Approximate values from a learned model for real and hypothetical materials (not calculations).

Calculations on amorphous Ta81Ba19 oxide with ML-r²SCAN+rVV10 (remark: a learned potential made the glass) yield an avg. CN of cations of 6.2.
With ML-r²SCAN+rVV10, we obtain for a-SiO₂–B₂O₃–Al₂O₃ (61.1 mol% SiO₂, 20.1 mol% B₂O₃, 18.8 mol% Al₂O₃) (remark: a learned potential made the glass) an avg. CN of cations of 3.8.
With ML-r²SCAN+rVV10, we obtain for amorphous Nb52Sc26Zr12La10 oxide (remark: a learned potential made the glass) an avg. CN of cations of 6.1.
Calculations on a-SiO₂–TeO₂–BaO–Al₂O₃ (77.7 mol% SiO₂, 9.3 mol% TeO₂, 9.3 mol% BaO, 3.6 mol% Al₂O₃) with ML-r²SCAN+rVV10 (remark: a learned potential made the glass) yield an avg. CN of cations of 4.3.